None of the values below was calculated or measured; each is a machine-learned estimate of what the named method would yield. Some random noise has been added.

With the ML-estimated HSE06 functional, the pair binding energy (energy of the isolated neutral defects minus that of the neutral pair) for Mn at a site normally held by In adjacent to the V_O defect in InGaZnO4 works out to about -0.2 eV.
Method: ML-estimated HSE06; property: binding energy (cost of moving the two defects far apart, all species neutral); structure: a vacancy on the Ga sublattice paired with Zr occupying one Ga site at nearest-neighbour distance in zinc-blende GaP; value: 1.99 eV.
For reference, the ML-estimated HSE06 pair binding strength (energy by which the neutral pair lies below its separate neutral constituents) for Fe at an interstitial site as a nearest neighbour of interstitial Ru in GaAs is 1.4 eV.
The interfacial dopant segregation energy that ML-estimated r2SCAN assigns to the P-on-Ge substitution where Mo2B (relaxed from COD 1511240) meets Ge(111) (remark: an idealized interface) is -1.2 eV.
What does ML-estimated HSE06 give for the pairwise binding energy of the first-neighbour pair formed by the Sc interstitial and the Sn-on-Ce substitution in fluorite CeO2 (remark: all defects neutral)? 1.5 eV.
Note that the ML-estimated HSE06 complex binding energy (sum of the two neutral formation energies minus that of the neutral pair) for one Ge atom in place of a host Si atom in the first coordination shell of a single Mn interstitial in silicon is about 0.3 eV.
The ML-estimated r2SCAN best-site segregation energy (interface minus semiconductor interior) for an extra Co atom between lattice sites placed at the YIn3 (relaxed from COD 1539399)-on-Si(110) interface (remark: an idealized interface) is -1.47 eV.
Within ML-estimated r2SCAN, the dopant segregation energy (positive if the dopant prefers the semiconductor interior to every interface site) for an extra F atom between lattice sites at an interface site in the In (body-centred tetragonal)/Ge(001) stack (remark: an idealized interface) comes to -1.6 eV.
The short answer is that the ML-estimated HSE06 pair stabilization energy (energy saved by combining two neutral defects into a neutral complex) for the nearest-neighbour pair of one H atom in an interstitial position and Co occupying one Ge site in SiGe is about 2.3 eV.
The entry for an interstitial vanadium atom at an interface site in the TiAl2/Si(110) stack (remark: an idealized interface) records the ML-estimated r2SCAN solute segregation energy (energy with the dopant at its preferred interface site less that with it in the semiconductor) as -2.41 eV.
Based on ML-estimated r2SCAN+rVV10, the relaxed work of adhesion for matlockite-type BiOCl(001) coated with Pt(001), with 6.6 Mn atoms per square nanometre at the boundary (remark: this method failed a lab check: a work of adhesion's change between two substrates) is estimated at 1.10 J/m2.
